Properties predicted by machine learning for possibly hypothetical materials.

crystal & symmetry & case & theory & remark & result \\
\hline
Na3Zn4NbS8 & P-4 & (110) surface & ML-DFT (r2SCAN) & - & ionization energy 5.35 eV \\
LiNbO$_3$ & #148 & $\mathrm{Nb_{Li}}$ center, in the growth that favours it most & ML-r2SCAN with HSE06 band edges & further charges may be stable & formation energy with Fermi level in mid gap -2.12 eV \\
Rb2PBr5Cl & I4mm & - & ML-r2SCAN+rVV10 & - & mean electron mass 0.72 m_e \\
PdCu$_5$Al$_2$ & #6 & - & ML-DFT (r2SCAN) & - & bulk modulus 157 GPa \\